{"compound": "monoclinic BaCoTeO6", "space_group": "C2", "method": "ML-r2SCAN+U", "Young's modulus [GPa]": 118}
{"compound": "cubic Cu4AlH6F", "space_group": "F-43m", "method": "ML-r2SCAN+U", "magnetisation [T]": 0.030}
{"compound": "Ba2Mg3AlGe4", "space_group": "P-4m2", "method": "ML-r²SCAN", "least unscreened plasma energy over polarisations [eV]": 0.51}
{"compound": "SrBiO(AsO4)", "space_group": "P-1", "method": "ML-r2SCAN shifted to the HSE06 gap", "estimated onset above band gap [eV]": 0.212}
{"compound": "Cu4Br3ClO2", "space_group": "Fddd", "method": "ML-r²SCAN", "vibrational free energy (298 K) [meV/atom]": -15}
{"compound": "SrMn2P2", "space_group": "P-3m1", "system": "at 300 K", "method": "ML-r²SCAN", "isochoric heat capacity [MJ/(m³ K)]": 1.82}
{"compound": "tetragonal intermetallic SrPt2InTa", "space_group": "P4/nmm", "method": "ML-r²SCAN", "mean sound speed [km/s]": 1.96}
{"compound": "monoclinic intermetallic MgAl", "space_group": "C2/m", "method": "ML-r²SCAN", "highest phonon frequency [cm-1]": 331}
{"compound": "tetragonal lanthanum zinc aluminum germanide (LaZn2AlGe)", "space_group": "P4/nmm", "method": "ML-r²SCAN", "elastic constant (C13) [GPa]": 57}
{"compound": "monoclinic Cd4SiTe6", "space_group": "Cc", "method": "ML-r²SCAN", "distance to the next valence band [eV]": 0.006}
{"compound": "orthorhombic intermetallic Y2Pd5Ag", "space_group": "Pbam", "method": "ML-r²SCAN", "unscreened plasma energy of free electrons [eV]": 4.15}
{"compound": "trigonal intermetallic Ir2Mn4Al3", "space_group": "P-3m1", "method": "ML-r²SCAN", "transverse sound speed [km/s]": 2.77}